monoclinic Cs<sub>2</sub>NiHf<sub>2</sub>O<sub>6</sub> in #12; ML-r2SCAN meta-GGA; electron effective mass 6 m_e
orthorhombic Bi<sub>24</sub>O<sub>41</sub>As<sub>2</sub> in #16; ML-r2SCAN meta-GGA; electron effective mass 0.6 m_e